orthorhombic SrNi5In7 (#44)
functional: ML-r2SCAN
Drude plasma energy ħΩ_p: 3.27 eV

Pr8Si6B15 (P1)
functional: ML-r2SCAN
Drude plasma energy ħΩ_p: 1.84 eV

orthorhombic Zr16Zn3Cu2Si6Ni3 (#38)
functional: ML-r2SCAN
r2SCAN plasma frequency: 2.31 eV

YAuAl (P63/mmc)
functional: ML-r2SCAN
r2SCAN plasma frequency: 5.16 eV

cubic Al5Zn13Ir6Pd6Rh3 (#221)
functional: ML-r2SCAN
Drude plasma energy ħΩ_p: 4.55 eV

orthorhombic Th3MnSi5 (#43)
functional: ML-r2SCAN
Drude plasma energy ħΩ_p: 1.94 eV

tetragonal GdZrGe (#139)
functional: ML-r2SCAN
Drude plasma energy ħΩ_p: 2.97 eV

rhombohedral Cu3Ni2Te2Mo6Se8 (#148)
functional: ML-r²SCAN+rVV10, from the Fermi surface
average plasma frequency: 0.99 eV

BaAgAuHf2 (I-4m2)
functional: ML-r2SCAN
Drude plasma energy ħΩ_p: 3.09 eV

monoclinic Co4NiIr5 (#13)
functional: ML-r2SCAN
Drude plasma energy ħΩ_p: 4.45 eV

La6Sn4BiTe3Se3 (C2/m)
functional: ML-r²SCAN+rVV10
Drude plasma energy ħΩ_p: 2.82 eV

tetragonal Au8Si (#139)
functional: ML-r2SCAN
Drude plasma energy ħΩ_p: 6.18 eV

orthorhombic Ca3Ag4Bi4 (#71)
functional: ML-r²SCAN+rVV10
Drude plasma energy ħΩ_p: 2.75 eV

rhombohedral Y2OS (#166)
functional: ML-r2SCAN
Drude plasma energy ħΩ_p: 3.07 eV

triclinic Ba3Ga2AgAu (#2)
functional: ML-r2SCAN
Drude plasma energy ħΩ_p: 2.03 eV

trigonal Ca3Mg2Ta (#164)
functional: ML-r2SCAN
Drude plasma energy ħΩ_p: 2.65 eV

cubic HgCo (#221)
functional: ML-r2SCAN
Drude plasma energy ħΩ_p: 5.54 eV

PrMnLa (P4/nmm)
functional: ML-r2SCAN
Drude plasma energy ħΩ_p: 2.63 eV

La3Al6Ga3Pd2Rh3 (P4/mmm)
functional: ML-r2SCAN
Drude plasma energy ħΩ_p: 3.78 eV

La9Lu3Al4In4 (C2/m)
functional: ML-r²SCAN+rVV10
Drude plasma energy ħΩ_p: 1.59 eV

orthorhombic Nd2Co5B2 (#63)
functional: ML-r2SCAN
Drude plasma energy ħΩ_p: 1.80 eV

orthorhombic Nb14RhPd (#65)
functional: ML-r2SCAN
Drude plasma energy ħΩ_p: 5.04 eV

cubic La10Ga6Te5Ru9 (#199)
functional: ML-r2SCAN
Drude plasma energy ħΩ_p: 1.22 eV

orthorhombic Cu2Pd3Si (#20)
functional: ML-r2SCAN
Drude plasma energy ħΩ_p: 4.62 eV